Estimates, from a fitted model

Columns: ML-estimated fundamental band gap [eV]; ML-estimated hardness [GPa]; ML-estimated bulk modulus [GPa]; ML-estimated volume per atom [Å³]
Pr2MnIrO6: 0.53 9.5 160 12.47
In2PtSe5: 1.11 1.60 40.1 24.4
Mg5Sc6As2H4Se21: 1.58 2.22 38.9 22.8
ZrS1.7Se0.3: 1.56 2.45 38.8 23.0
KGdO2: 5.28 3.49 80 16.69
Rb4La3CdSnO13: 3.74 3.75 71 17.38
Li2Si2Hg2.85Cd0.15Te8: 1.13 1.37 28.0 30.2
Tb6Mg(GeSe7)2 (P63): 1.87 4.08 60 24.1
ZnSe0.25O0.75: 2.43 3.32 113 14.26
monoclinic La4Co5Ge4O22 (C2/m): 2.26 7.8 131 12.03
Cu2FeGeO4: 1.96 4.58 113 12.07
NbS2Cl: 1.35 2.32 32.0 21.5
K2TiAg2S4: 2.29 1.85 27.5 24.6
NbAg3Se3.96Te0.04: 1.98 1.42 23.2 27.6
DyLuSe3: 1.69 2.47 65 25.3
GeMn3Te7Tl4: 0.84 0.97 23.3 30.7
Sr0.4Mg0.6AlSiH: 0.68 4.44 52 17.37
Sr2PbO3F2: 2.65 3.62 85 15.29
KEuS1.9O0.1: 1.81 1.75 42.8 26.3
AgCl0.2Br0.8: 2.57 0.118 40.2 23.7
TaAgS2O7: 3.62 3.71 39.0 13.73
SrYAlS4: 3.62 3.31 51 23.5
SnH8C3Br4N6: 3.10 0.95 10.0 15.11
ZnAl1.92V0.08Bi2O7: 3.00 6.4 101 13.34